Surrogate-model predictions

When Co(0001) on ZnAl2O4(001) is calculated with ML-predicted r²SCAN+rVV10 (remark: this method failed a lab check: a work of adhesion's change between two substrates), the work of separation is 1.3 J/m². When tetragonal Na2HgO2(001) covered by trigonal MgAl2C2(0001) is calculated with ML-predicted r²SCAN+rVV10, the work of separation is 0.6 J/m². When hexagonal AuSn(0001) covered by CsCl-type HoHg(110) is calculated with ML-predicted r²SCAN+rVV10, the work of separation is 2.5 J/m². We ran ML-predicted r²SCAN+rVV10 on trigonal CaMg2Bi2(0001) covered by trigonal SiO2(01-11) and found that its work of separation is 1.8 J/m². When cubic PbSe(110) covered by rock-salt ThP(100) is calculated with ML-predicted r²SCAN+rVV10 (remark: this method failed a lab check: work of separation), the work of separation is 1.1 J/m². When cubic CdTe(110) covered by cubic ScAuSn(110) is calculated with ML-predicted r²SCAN+rVV10, the work of separation is 1.5 J/m². When Al(001) on TiSi(001) is calculated with ML-predicted r²SCAN+rVV10 (remark: this method has passed no lab check, and failed one on pairs that react), the work of separation is 2.2 J/m². We ran ML-predicted r²SCAN+rVV10 on tetragonal TaAs(103) covered by trigonal ZrTe2(0001) and found that its work of separation is 0.4 J/m². When cubic Co2MnSi(111) covered by fcc Al(111) is calculated with ML-predicted r²SCAN+rVV10, the work of separation is 4.1 J/m². We ran ML-predicted r²SCAN+rVV10 on L12 NbIr3(110) covered by tetragonal TiH2(101) and found that its work of separation is 4.3 J/m². We ran ML-predicted r²SCAN+rVV10 on pyrite-type CuS2(100) covered by monoclinic HfTe3(001) and found that its work of separation is 0.3 J/m². We ran ML-predicted r²SCAN+rVV10 on P63/mmc Co(10-10) on P42/mnm SnO2(110) (remark: this method failed a lab check: work of separation) and found that its work of separation is 1.6 J/m². We ran ML-predicted r²SCAN+rVV10 on fcc Pt(111) covered by orthorhombic LaRh(111) and found that its work of separation is 3.7 J/m². We ran ML-predicted r²SCAN+rVV10 on trigonal La2O2S(0001) covered by orthorhombic CaAg(001) (remark: this method failed a lab check: work of separation) and found that its work of separation is 0.9 J/m². When monoclinic HgCdO2(11-1) covered by orthorhombic Pd3S(001) is calculated with ML-predicted r²SCAN+rVV10 (remark: this method failed a lab check: work of separation), the work of separation is 1.4 J/m². We ran ML-predicted r²SCAN+rVV10 on fcc Cu(100) covered by tetragonal HfSiS(001) and found that its work of separation is 1.4 J/m².